Wherever a method is named below, the value is a machine-learned estimate of what it would give, not a calculation or measurement. Some random noise has been added.

ML-HSE06 interstitial-to-cluster binding energy for a complex of one vacancy and two Se on adjoining lattice sites in Si with N at an interstitial site attached (remark: all defects neutral): 3.1 eV.
As for Ni substituting for Si next to the Ga_Si substitutional defect in SiGe (F-43m), the neutral-state binding energy with ML-HSE06 comes out at 0.27 eV.
With the ML-HSE06 functional, the interstitial trapping energy for one O atom in an interstitial position attached to the vacancy-dopant cluster SeV in germanium (remark: all defects neutral) works out to 1.8 eV.
In the ML-HSE06 description of the first-neighbour pair formed by one W atom in an interstitial position and the Mg-on-Ge substitution in SiGe (F-43m), the defect-pair binding energy (all species neutral, positive for attraction) is about 1.6 eV.
System: germanium containing Nb at an interstitial site and the F_i defect as nearest neighbours; functional: ML-HSE06; binding energy (neutral pair relative to its separate neutral parts, positive if bound): 1.1 eV.
If you need the interstitial trapping energy (energy before capture minus energy after, neutral charge states throughout) for the complex formed when a single H interstitial joins a dopant-vacancy complex of composition TeV in Ge (Fd-3m), ML-HSE06 gives 2.4 eV.
The ML-HSE06 result for the defect-defect binding energy of the 1NN complex of a single Sc atom replacing Ge with Mg on the Si sublattice in SiGe (remark: all defects neutral) is about 2.05 eV.
ML-HSE06 puts the neutral binding energy (referenced to the two isolated neutral defects, positive if pairing is favoured) for the La-on-Ge substitution adjacent to an interstitial Li atom in SiGe, ordered as zinc blende (the real alloy is random) at 1.8 eV.
Next is the N_i defect held at a cluster of three Mg substituted next to a vacancy in Ge, where ML-HSE06 puts the incremental binding energy (separate cluster and interstitial minus the combined complex, all neutral) at 4.70 eV.
In this work, the pairwise binding energy for a complex of the Fe_i defect and the Zn interstitial at nearest-neighbour separation in Si (remark: all defects neutral) at the ML-HSE06 level is about 1.0 eV.
Question: For the 1NN complex of one Fe atom in place of a host Si atom with substitutional Li on the Si site in Si (Fd-3m) (remark: all defects neutral), what is the binding energy in ML-HSE06? Answer: 2.02 eV.
The ML-HSE06 value of the pair stabilization energy (energy saved by combining two neutral defects into a neutral complex) for a defect pair in SiGe with substitutional Sr on the Si site next to Cu substituting for Si is about 1.1 eV.
What does ML-HSE06 give for the total binding energy of the dopant-decorated vacancy AsBeV in germanium (remark: all defects neutral)? 2.6 eV.
With ML-HSE06, the defect binding energy (pair and separate parts all uncharged, positive means bound) for an extra Pt atom between lattice sites as a nearest neighbour of the C_Si substitutional defect in SiGe is 0.4 eV.
ML-HSE06 predicts the interstitial trapping energy for Hf at an interstitial site attached to a single GaV defect in silicon (remark: all defects neutral) to be about 3.32 eV.
When the complex formed when the Al_i defect joins a vacancy decorated with two S on adjacent substitutional sites in germanium (remark: all defects neutral) is treated with ML-HSE06, the interstitial-to-cluster binding energy is 3.7 eV.
ML-HSE06 predicts the total binding energy for a monovacancy with two P and two Be substituted in its first shell in germanium (remark: all defects neutral) to be 4.45 eV.
Using ML-HSE06, we find that the neutral-pair binding energy (positive when the pair is more stable than its separate neutral parts) for the 1NN complex of the Na_i defect with Ti at an interstitial site in Ge (Fd-3m) is about 0.9 eV.
